ML estimates for real and hypothetical materials (not first-principles results)

With ML-DFT (r2SCAN), we obtain for Gd3ScTa12O36 (Cm) a ΔEf of -3.27 eV per atom. Calculations on ordered Ca5ZnGa6Se7.5S7.5 (Ama2) with ML-DFT (r2SCAN) yield an electron effective mass m* of 0.35 m_e. With ML-hybrid DFT (HSE06), we obtain for a (20-1)-oriented Na2AgRuO2F6 surface (C2/m) (from the bulk band edges) an ionization potential of 8.10 eV. With ML-r2SCAN on a learned potential's paths, we obtain for boron vacancy (Va_B) diffusion in scandium monoboride (I41/amd) (path: the easiest) an E_mig of 1.82 eV. With ML-hybrid DFT (HSE06), we obtain for Zn2AuScO4 (P-3m1) an estimated band gap Eg of 2.31 eV. With ML-DFT (r2SCAN), we obtain for Ti2Co3NiGa4 (P-4m2) a ΔEf of -0.32 eV per atom. Calculations on a bismuth-on-samarium antisite defect (Bi_Sm) in SmBi3O6 (Ia-3) with ML-hybrid DFT (HSE06) (remark: further charges may be stable; 4f levels left out) yield a (+/0) thermodynamic transition level above the valence band edge of 0.94 eV. With ML-r2SCAN+U, we obtain for Ca8AlCr7F40 (P-1) an estimated band gap Eg of 3.46 eV. With an ML model of the study of adsorption in HSE06+D4 (starting from r2SCAN's structures), we obtain for a (111)-oriented ZrTa3Ru4 surface (Pmmm) a ΔE_H* (HSE06+D4) of -1.08 eV. Calculations on HfZrTc2 (Fm-3m) with ML-DFT (r2SCAN) yield a ΔEf of -0.47 eV per atom. With ML-DFT (r2SCAN), we obtain for SrCa(SO4)2 (Amm2) a high-frequency dielectric constant of 2.53. Calculations on the (10-1) surface of C4H7NO6P2S2 (P-1) (from the bulk band edges) with ML-r2SCAN+rVV10 yield an ionization potential of 6.09 eV. With ML-HSE06 + spin-orbit coupling, we obtain for AlGaP (Al fraction 0.0625)/AlP, coherently strained to (110)-oriented AlP (remark: this method failed a lab check) a conduction band lineup (second layer measured from the first layer) of -0.57 eV. With ML-DFT (r2SCAN), we obtain for a (211)-oriented SrMn2P2 surface (Ima2) (from the bulk band edges) an ionization potential of 3.84 eV. Calculations on Hf2GaN (P63/mmc) with ML-r2SCAN, from the Fermi surface yield a mean intraband plasma frequency of 4.45 eV. With ML-r2SCAN+rVV10, we obtain for the Li2CO3(001)/Ag(001) interface (remark: this method failed a lab check) an interfacial work of separation of 0.39 J/m^2.